Estimates for ideal, clean interfaces

[estimated r2SCAN+rVV10] P63/mmc Ti(0001) on I4/mmm In(101): work of separation = 2.72 J/m²
[estimated r2SCAN+rVV10] Sr(001)/TiAl-terminated Ti3AlC(001) (antiperovskite type) (remark: this method has passed no lab check, and failed one on pairs that react): work of separation = 1.32 J/m²
[estimated r2SCAN+rVV10] I41/amd YSi2(101) on I-42m Cu2HgGeS4(110) (remark: this method failed a lab check: work of separation): work of separation = 1.88 J/m²
[estimated r2SCAN+rVV10] monoclinic BiO2(100) grown on orthorhombic InGaN2(010) [wurtzite (10-10)]: work of separation = 1.28 J/m²
[estimated r2SCAN+rVV10] hexagonal TaSi2(10-10) grown on α-Ti3SiC2(0001): work of separation = 4.15 J/m²
[estimated r2SCAN+rVV10] tetragonal Hf2Si(101) grown on MAX-phase Ti2GaN(0001): work of separation = 3.94 J/m²
[estimated r2SCAN+rVV10] F-43m NbRuSb(110) on I-43d Th3P4(110): work of separation = 2.32 J/m²
[estimated r2SCAN+rVV10] α-Pt2Si(100) grown on rock-salt KI(110) (remark: this method failed a lab check: work of separation): work of separation = 0.59 J/m²
[estimated r2SCAN+rVV10] cubic LaRu2(111) grown on cubic ScPd3(100): work of separation = 2.95 J/m²
[estimated r2SCAN+rVV10] bcc Nb(100) grown on C15 LuIr2(100): work of separation = 5.17 J/m²
[estimated r2SCAN+rVV10] cubic YH2(111) grown on cubic Cs2GeF6(111) (remark: this method failed a lab check: work of separation): work of separation = 0.21 J/m²
[estimated r2SCAN+rVV10] hexagonal Na3As(0001) grown on cubic BaF2(111): work of separation = 0.43 J/m²
[estimated r2SCAN+rVV10] P4/mmm FeNi(100) on P63/mmc Hf(10-11): work of separation = 4.4 J/m²
[estimated r2SCAN+rVV10] CrB-type TaB(001) grown on orthorhombic SrSn(010): work of separation = 2.03 J/m²
[estimated r2SCAN+rVV10] P6/mmm LaGa2(10-11) on P4/mmm NbIr(101): work of separation = 2.8 J/m²
[estimated r2SCAN+rVV10] CuPd(110)/Bi2O3(−101) (bismite type) (remark: this method failed a lab check: a work of adhesion's change between two substrates): work of separation = 1.08 J/m²
[estimated r2SCAN+rVV10] hexagonal NbB2(10-11) grown on cubic SrTe(100) (remark: this method failed a lab check: work of separation): work of separation = 0.83 J/m²
[estimated r2SCAN+rVV10] fcc Cu(100) grown on rhombohedral IrF3(0001) (remark: this method failed a lab check: work of separation): work of separation = 2.29 J/m²
[estimated r2SCAN+rVV10] α2-Ti3Al(0001) grown on fcc Au(111): work of separation = 4.08 J/m²
[estimated r2SCAN+rVV10] fcc Au(111) grown on orthorhombic IrGe(011): work of separation = 1.96 J/m²
[estimated r2SCAN+rVV10] Al(001)/N-terminated Ti3AlN(111) (antiperovskite type) (remark: this method has passed no lab check, and failed one on pairs that react): work of separation = 2.4 J/m²
[estimated r2SCAN+rVV10] orthorhombic IrGe(001) grown on oP10-CrB4(100): work of separation = 3.89 J/m²
[estimated r2SCAN+rVV10] P63/mmc Tc(10-11) on Pm-3m FeCo(110): work of separation = 5.07 J/m²
[estimated r2SCAN+rVV10] orthorhombic BeSiN2(010) grown on rhombohedral IrF3(10-11): work of separation = 2.18 J/m²